* junction between In0.75Ga0.25As0.5625P0.4375 and GaAs1−xSbx (x = 0.625) on a (001) InP substrate: ML-HSE06 + SOC (remark: this method failed a lab check) valence band step from GaAs0.375Sb0.625 to In0.75Ga0.25As0.5625P0.4375 -0.66 eV
* RbPdH (space group Cmcm): ML-DFT (r2SCAN) E_form -0.23 eV atom⁻¹
* orthorhombic Rb2AgBi (space group Amm2): ML-r2SCAN and r2SCAN+rVV10 low-frequency dielectric constant 11.0
* Li2PdH3 (space group Cmcm): ML-DFT (r2SCAN) ħω_p 4.64 eV
* amorphous As83La17 oxynitride with 22% N: ML-DFT (r2SCAN) (remark: a learned potential made the glass) predicted band gap including tail states 2.68 eV
* triclinic Nd2Mn3Sb4S12 (space group P-1), H_i defect: an ML model of the study of a defect (r2SCAN+rVV10, against HSE06's band edges) (remark: further charges may be stable) defect formation energy for a midgap Fermi level, minimized over the allowed atomic chemical potentials 1.14 eV
* a-Al2O3–AlW interface: ML-DFT (r2SCAN) (remark: a learned potential made the glass; this method failed a lab check) effective workfunction Φ_eff 3.74 eV
* bilayer InP: ML-r2SCAN+rVV10 (remark: this method failed a lab check) interlayer separation energy 0.322 J/m^2
* Y4C7 (space group P21/c), interstitial Mn, in the growth that favours it most: ML-r2SCAN with HSE06 band edges (remark: further charges may be stable) defect formation enthalpy with the Fermi energy at midgap 1.97 eV
* hexagonal CaIn2P2(0001)/orthorhombic Ag2BaSnS4(010) junction: ML-r2SCAN+rVV10 with HSE06 band edges valence band step from Ag2BaSnS4 to CaIn2P2 0.37 eV
* cubic iridium (space group Fm-3m), single gallium impurity atom: ML-DFT (r2SCAN) dissolution energy from the elemental solute -0.46 eV
* monoclinic CaMoN3 (space group C2/m): ML-DFT (r2SCAN) shear modulus 51 GPa